# Values estimated by a neural network for real and hypothetical materials (not first-principles results)

Q: What does ML-r²SCAN+rVV10 and r²SCAN give for Sr2LaScSe5 in Cmc21?
A: The largest longitudinal d is 9.1 pC/N.